Within ML-DFT (r2SCAN), intermetallic Sc7CdPd [No. 36] is found to have a heat of formation with spin-orbit effects included of -0.26 eV atom⁻¹.